Approximate values from a learned model for materials that may not exist (not first-principles results):

Q: What does ML-r²SCAN give for CaU3BeAgO9F5 (space group Cc)?
A: The hole eff. mass is 16 m_e.

Task: estimate the ML-r²SCAN result for TbPSe4 (space group I41/acd).
Answer: hole eff. mass 1.3 m_e